tetragonal Zn7CrGe7N15 (space group I-42d), nitrogen vacancy (V_{N}) by ML-r2SCAN with HSE06 band edges (remark: further charges may be stable) → (0/-1) thermodynamic transition level above the valence band edge 1.93 eV
monoclinic C3H6O2 (space group P21/c), bromine replacing oxygen (Br_{O}) by ML-r2SCAN with HSE06 band edges (remark: further charges may be stable) → (0/-1) thermodynamic transition level above the valence band edge 5.10 eV
orthorhombic Al2GeO4F2 (space group Pnma), lanthanum replacing aluminum (La_{Al}) by ML-HSE06 (remark: further charges may be stable) → (0/-1) thermodynamic transition level above the valence band edge 6.23 eV
orthorhombic scandium vanadate (ScVO4) (space group Cmcm), chlorine replacing oxygen (Cl_{O}) by ML-HSE06 (remark: further charges may be stable) → (0/-1) thermodynamic transition level above the valence band edge 4.46 eV